Machine-learning estimates, not calculations

- titanium monosilicide (210) (FeB type)/nickel (001) interface: ML-r2SCAN+rVV10 (remark: this method has passed no lab check, and failed one on pairs that react) work of interfacial separation per unit area 4.59 J/m2